Machine-learning estimates, not calculations

* HfZrO4 (Pc), Cd on the Zr sublattice adjacent to Mg substituting for Hf, an ordered alloy: surrogate HSE06 energy released by the reaction Cd_Zr(0) + Mg_Hf(+1) → Cd_Zr–Mg_Hf(+1) 1.05 eV
* β-Si3N4, I_N-Mg_Si pair: ML-estimated HSE06 binding energy (attraction positive) for I_N(+2) + Mg_Si(-2) → I_N–Mg_Si(0) 3.1 eV
* 2H-WS2, Zr on W's site next to interstitial Na: estimated HSE06 binding energy (positive if they attract) (Zr_W(-1) + Na_i(+1) → Zr_W–Na_i(0)) 0.58 eV
* wurtzite AlN (P63mc), As_N-Hf_Al complex: estimated HSE06 binding energy of the complex formed via As_N(0) + Hf_Al(+1) → As_N–Hf_Al(+1) 0.06 eV
* silicon, tellurium in place of one silicon atom beside a Sc_Si substitution: surrogate HSE06 binding energy with pair and constituents neutral 1.99 eV
* Ge (Fd-3m), -2 state of vacancy-mediated Hf_Ge (V_Ge partner), diamond-cubic: ML-predicted HSE06 long-range migration barrier 1.75 eV
* zinc-blende ZnS, C_S-K_i complex: ML-predicted HSE06 (remark: shallow levels aren't counted) +1/0 thermodynamic level (from VBM) 0.65 eV
* C, Ag in interstitial configuration carrying total charge +1, diamond-cubic: ML-predicted HSE06 migration barrier 2.94 eV
* bixbyite Y2O3, nearest-neighbour pair of Sn at a site normally held by Y and the Na interstitial: surrogate HSE06 binding energy (positive if they attract) (Sn_Y(-2) + Na_i(0) → Sn_Y–Na_i(-2)) 1.19 eV
* anatase TiO2, Mn_i defect immediately neighbouring one F atom in place of a host O atom: ML-estimated HSE06 (remark: shallow levels aren't counted) thermodynamic +5/+4 level above the valence band 1.6 eV
* baddeleyite (ZrO2), As atom occupying a Zr site next to Ga in place of one Zr atom: ML-HSE06 charge-neutral pair binding energy 3.21 eV
* HfO2 (Pca21), S on O's site next to interstitial vanadium (V, which isn't a vacancy): estimated HSE06 (remark: shallow levels aren't counted) transition level (7+/5+) above Ev 0.9 eV
* zinc-blende BAs, complex of the Cl-on-As substitution and the Na_B substitutional defect at nearest-neighbour separation: ML-estimated HSE06 (remark: shallow levels aren't counted) transition level above valence band (0/-1) 1.5 eV
* zircon-type ZrSiO4, nearest-neighbor pair of an extra, interstitial Zr atom and a Sc_Si substitution: ML-predicted HSE06 (remark: shallow levels aren't counted) transition level above valence band (+1/0) 5.34 eV
* rhombohedral LaAlO3 (R-3c), Ga_La-Sn_Al complex: ML-estimated HSE06 (remark: shallow levels aren't counted) depth of the +1/-1 level below the CBM 0.93 eV
* alpha-Al2O3 (R-3c), nearest-neighbor pair of Sn at an Al site and Sc in place of one Al atom: ML-estimated HSE06 binding energy (positive if they attract) (Sc_Al(-1) + Sn_Al(-1) → Sc_Al–Sn_Al(-2)) 0.56 eV
* zinc-blende GaP (F-43m), Se_P-F_i complex: surrogate HSE06 binding energy, neutral complex from neutral partners 2.51 eV
* ceria (ceric oxide) (Fm3̄m), Si at the Ce position neighboring vanadium at an interstitial site: estimated DFT-HSE06 (remark: shallow levels aren't counted) (3+/2+) defect level below the bottom of the conduction band 0.98 eV
* fluorite CaF2, nearest-neighbor pair of zinc substituting for calcium and tungsten in place of one calcium atom: ML-predicted HSE06 (remark: shallow levels aren't counted) transition level below conduction band (-1/-2) 1.5 eV
* zinc-blende AlAs, nearest-neighbour pair of substitutional Mg on the Al site and substitutional Ca on the Al site: ML-HSE06 binding energy of the complex formed via Ca_Al(-1) + Mg_Al(-1) → Ca_Al–Mg_Al(-2) -0.36 eV
* orthorhombic Si2N2O, H interstitial and a single C atom replacing O on neighbouring sites: estimated HSE06 pair binding energy for a Fermi level at the conduction band's bottom -0.94 eV
* β-Ga2O3, F interstitial beside Mg in place of one Ga atom: estimated HSE06 binding energy of the neutral pair 0.95 eV
* MgO (Fm-3m), In occupying one Mg site directly beside the O monovacancy: estimated HSE06 binding energy of the neutral pair 1.44 eV
* hexagonal La2O3, Si_i, q = -2: ML-predicted HSE06 migration barrier 1.23 eV
* wurtzite BeO, P_O-Si_Be pair: estimated HSE06 binding energy in the neutral charge state 4.54 eV
* SiGe, ordered as zinc blende (the real alloy is random), Ga on Si's site next to interstitial Li: ML-HSE06 E_B (neutral) 1.53 eV
* 2H-MoS2 (P63/mmc), single Se atom replacing S and Ca substituting for Mo side by side: ML-predicted HSE06 binding energy (positive if they attract) (Fermi level at the conduction band's bottom) -0.05 eV
* wurtzite GaN (P63mc), Cd at a site normally held by Ga immediately neighbouring Hf occupying one Ga site: ML-HSE06 binding energy of the 0 complex 0.56 eV
* 3C-SiC, Te_Si-F_i complex: surrogate HSE06 Fermi-level-dependent binding energy at the conduction band's bottom 1.09 eV
* α-quartz SiO2, complex of a Ga_O substitution and a Ge_Si substitution: ML-HSE06 binding energy at E_F = the conduction band's bottom 0.34 eV
* h-BN (P63/mmc), Fe on B's site next to Mo on B's site: surrogate HSE06 (remark: shallow levels aren't counted) -1/-2 thermodynamic level (from VBM) 5.31 eV
* In0.5Ga0.5As, with In and Ga in alternate (001) planes (the real alloy is mostly random), Ga vacancy next to an extra, interstitial Ni atom: surrogate HSE06 binding energy in the neutral charge state 1.87 eV